Estimated by a model fitted to DFT

We ran estimated r2SCAN on Si in interstitial configuration in the -2 charge state in HfO2 (monoclinic) and found that its migration barrier is 1.92 eV.
When the La_Mg substitutional defect as a nearest neighbour of a single Ga atom replacing Mg in MgO (Fm-3m) is calculated with ML-predicted HSE06, the E_B (neutral) is 1.82 eV.
We ran ML-predicted HSE on Co in an interstitial position neighboring vanadium in an interstitial position in monoclinic gallium(III) oxide and found that its binding energy (positive if they attract) (Co_i(+1) + vanadium_i(+2) → Co_i–vanadium_i(+3)) is -0.62 eV.
We ran surrogate HSE06 on a Fe interstitial beside Ga at a Zr site in ZrSiO4 (I41/amd) and found that its binding energy associated with Ga_Zr(-1) + Fe_i(+2) → Ga_Zr–Fe_i(+1) is 1.75 eV.
We ran ML-predicted HSE06 on a single Pt atom replacing C next to the Cl_i defect in diamond (remark: shallow levels aren't counted) and found that its location of ε(+1/0) above the valence band edge is 1.97 eV.
When a nearest-neighbor pair of Si replacing a C atom and a Mg_Si substitution in 4H-SiC is calculated with estimated HSE06, the binding energy of the pair in charge state +3 is 2.82 eV.
We ran estimated HSE06 on La on Si's site next to interstitial K in Si2N2O (Cmc21) and found that its binding energy for La_Si(-1) + K_i(+1) → La_Si–K_i(0) is 1.24 eV.
We ran ML-predicted HSE06 on Cl on N's site next to Ti on Al's site in wurtzite AlN and found that its binding energy of the 0 complex is 1.46 eV.
When carbon hopping via vacancies in BeO (P63mc) (wurtzite, on O's site, paired with a vacancy of O, charge -2) is calculated with estimated r2SCAN, the migration barrier is 5.08 eV.
When one Na atom in an interstitial position and Ta occupying one Ga site side by side in zinc-blende GaAs (F-43m) is calculated with ML-HSE06, the association energy for Ta_Ga(+1) + Na_i(+1) → Ta_Ga–Na_i(+2) is -0.19 eV.
When F in place of one N atom next to interstitial Cl in wurtzite GaN (P63mc) is calculated with ML-predicted HSE06, the binding energy (positive if they attract) (between neutral defects) is 2.29 eV.
We ran ML-estimated HSE06 on the first-neighbour pair formed by the Cl_S substitutional defect and Be at a site normally held by W in 2H-WS2 (P63/mmc) and found that its energy gain upon Be_W(-3) + Cl_S(+1) → Be_W–Cl_S(-2) is 2.25 eV.
When mobile interstitial Zn [0] in Cu2O (Pn-3m) (cuprite) is calculated with ML-predicted HSE06, the migration barrier is 0.53 eV.
We ran estimated HSE06 on the Sb_Ga substitutional defect and B occupying one Zn site on neighbouring sites in InGaZnO4 (P2/m) (an ordered alloy) (remark: shallow levels aren't counted) and found that its transition level for +3/+1 relative to the VBM is 2.86 eV.
When a nearest-neighbor pair of a lanthanum atom at an interstitial site and niobium in place of one lanthanum atom in rhombohedral LaAlO3 is calculated with ML-predicted HSE06 (remark: shallow levels aren't counted), the ε(+5/+4) measured down from the conduction band edge is 2.91 eV.
We ran surrogate HSE06 on a single Sb atom replacing Si in the first coordination shell of the Na interstitial in SiGe, ordered as zinc blende (the real alloy is random) and found that its binding energy with the Fermi level at the conduction band's bottom is 0.1 eV.
We ran ML-predicted HSE06 on the As_Ga-N_P pair in 3C-GaP and found that its neutral binding energy is 0.7 eV.
When a zinc atom occupying a hafnium site beside fluorine at an oxygen site in HfZrO4 (Pc) (an ordered alloy) is calculated with ML-HSE06 (remark: shallow levels aren't counted), the 0/-1 thermodynamic level (from VBM) is 0.96 eV.
We ran ML-estimated HSE06 on a F_O substitution next to interstitial copper in antiferrodistortive SrTiO3 and found that its binding energy when E_F lies at mid-gap is -0.06 eV.
We ran estimated HSE06 on Be at an Al site next to Mg in place of one Al atom in α-Al2O3 (remark: shallow levels aren't counted) and found that its ε(-1/-2) referenced to the valence band edge is 1.84 eV.
We ran estimated HSE06 on a complex of a Cu atom at an interstitial site and a Cu_i interstitial in diamond cubic Si and found that its energy released by the reaction Cu_i(0) + Cu_i(+1) → Cu_i–Cu_i(+1) is 0.27 eV.
When a complex of aluminum on the zirconium site and substitutional tantalum on the zirconium sublattice in monoclinic ZrO2 is calculated with ML-estimated HSE06, the binding energy (positive if they attract) (Fermi level at the host's own trapped hole's level) is 0 eV.
When the Sb_Si substitutional defect and Y on the Si sublattice side by side in beta-Si3N4 (P63/m) is calculated with ML-predicted HSE06, the binding energy (positive if they attract) (between neutral defects) is 3.95 eV.
When Cl in place of one S atom next to Sc on the Mo site in 2H-MoS2 (P63/mmc) is calculated with ML-HSE06, the binding energy (positive if they attract) (between neutral defects) is 1.91 eV.